Estimates, from a fitted model

# ML-estimated band gap [electronvolts]; ML-estimated enthalpy of formation [eV/atom]; ML-estimated linear thermal expansion coefficient [10⁻⁶/K]; ML-estimated thermal conductivity k [W/m·K]
Mo0.23Ti0.77S2 0.52, -1.29, 15.8, 4.51
Sr1.85Ba0.15CdTeO6 3.88, -2.28, 10.3, 1.94
CsSbP2S6 2.85, -0.60, 19.7, 0.82
FeNiO3 1.64, -1.45, 9.7, 10.3
Eu2V2W3H2O17 [P2_1/m] 2.96, -2.49, 7.4, 2.45
V2Si2ClO [P2_1/c] 0.63, -1.25, 10.9, 3.87
Nb2Ge4Se6O21 3.78, -1.52, 13.5, 2.26
Na2Y2Sb2Se9 1.35, -1.07, 18.4, 0.82
NaN0.75P0.25O3 4.16, -1.25, 34.8, 1.47
Cs4Ba6Gd3Sc3Se17 2.41, -2.07, 16.0, 0.82
Cs4Zn5Re3H35 4.52, -0.11, 29.2, 1.33
Ta7Cu2.25Mg0.75O19 2.34, -2.78, 5.6, 2.52
VCu(AsS3)2 1.08, -0.42, 17.6, 1.60
KYGeSe4 2.24, -1.29, 18.4, 1.10
Sr2V2(TeO5)3 2.67, -2.04, 10.0, 2.07
CuSiTe3 0.81, -0.19, 12.5, 1.42
K2Mg3Se4 3.56, -1.50, 20.4, 1.60
Sn2S2.65Se0.35 1.19, -0.50, 14.0, 0.99
Nb0.3V2.7O5 0.60, -2.61, 11.6, 3.53
Nd0.02Pd0.98SeS 0.73, -0.30, 3.9, 10.4
Sn0.93V0.07S2 1.84, -0.53, 11.3, 3.15
Fe2Ti4O9Cl2 1.74, -2.65, 7.8, 2.75
BiPdCrS4 0.65, -0.58, 11.1, 1.22
CaPr2S4 2.57, -2.38, 13.5, 1.47
GdBiW2O9 3.49, -2.40, 7.8, 1.47
Rb2Fe2B2O7 2.41, -2.18, 12.5, 3.43
BiAl2Te4 0.95, -0.47, 15.8, 0.84
AuClO2 1.98, -0.16, 21.9, 4.01
Na2Bi6Se7S3 0.47, -0.51, 19.6, 0.67
Ag0.95Li0.05InTe2 1.02, -0.31, 7.3, 1.27
MgBi2Se4 0.59, -0.61, 14.6, 0.91
ScMnFeSe4 [Imma] 0.83, -1.06, 11.3, 1.83